Machine-learning estimates, not calculations

Sn(101) with a PrB6(111) overlayer; ML-r2SCAN+rVV10; ideal work of separation: 1.01 J m⁻²
BaNbO3(111) with a Ta5Si3(101) overlayer; ML-r2SCAN+rVV10; ideal work of separation: 3.1 J m⁻²
Sr3P2O8(0001) with a Ti3AlC2(0001) overlayer; ML-r2SCAN+rVV10 (remark: this method failed a lab check: work of separation); ideal work of separation: 0.67 J m⁻²
Nb6C5(110) with a Pd(100) overlayer; ML-r2SCAN+rVV10; ideal work of separation: 4.03 J m⁻²